Learned estimates of DFT results

Sn7As18Se28S (space group Cmcm) by ML-r2SCAN meta-GGA → effective mass (holes) 0.89 m₀
Y4Hf3O12 (space group P-1), V on Hf's site by ML-r2SCAN with HSE06 band edges (remark: further charges may be stable) → (0/+) level relative to the valence band maximum 2.57 eV
RhRu on Al₂O₃ by ML-r2SCAN meta-GGA (remark: a learned potential made the glass) → rigid work of separation 1.48 J/m²
non-crystalline Hf-Zr-Sr-O (cation ratio Hf:Zr:Sr = 49:40:11) by ML-r2SCAN meta-GGA (remark: a learned potential made the glass) → static dielectric constant 19.9
Al0.625Ga0.375As/Hg0.1875Zn0.8125Se on GaAs(001) by ML-HSE06 + spin-orbit coupling (remark: this method failed a lab check) → CBM of Hg₀.₁₈₇₅Zn₀.₈₁₂₅Se relative to Al₀.₆₂₅Ga₀.₃₇₅As -0.70 eV
ferroelectric orthorhombic ZrO₂(100)/orthorhombic BaTiO₃(100) interface by ML-r2SCAN+rVV10 with HSE06 band edges → VBM of ZrO₂ relative to BaTiO₃ -0.44 eV
tetragonal CrAlNiO₄ (space group P4₁) by ML-r2SCAN+U and HSE06 → static k value 8.8
MgGa2TiO6 (space group P-1), (02-1) surface by ML-r2SCAN meta-GGA → ionization potential 7.12 eV
ScAgO2 (space group I4/m) by ML-r2SCAN meta-GGA → E_f -2.40 eV/atom
cubic PrPC₄N₈ (space group P4̄3m) by ML-r2SCAN+rVV10 (remark: 4f levels left out) → predicted band gap E_g 4.29 eV
Y0.5Bi0.5ScO3/CaHf0.5Sn0.5O3 on LaAl0.75Lu0.25O3(001) by an ML model of a dielectric-dependent hybrid + spin-orbit coupling (remark: this method failed a lab check) → CBM of CaHf₀.₅Sn₀.₅O₃ relative to Y₀.₅Bi₀.₅ScO₃ 1.11 eV
triclinic V₅Cu₅O₁₆ (space group P1) by ML-r2SCAN meta-GGA → E_f -1.87 eV/atom